ML-r2SCAN+rVV10 predicts that Cs$_{5}$F$_{4}$H$_{3}$I$_{7}$N$_{9}$O$_{3}$ in P3m1 has a C$_{33}$ of 27 GPa.
ML-r2SCAN+U and HSE06 gives O$_{6}$V$_{2}$Zr in Cm a C$_{33}$ of 274 GPa.
ML-DFT (r2SCAN) gives La5ScAl6 in Immm a C$_{33}$ of 95 GPa.
ML-r2SCAN+rVV10 gives AuSbS in C2/c a C$_{33}$ of 78 GPa.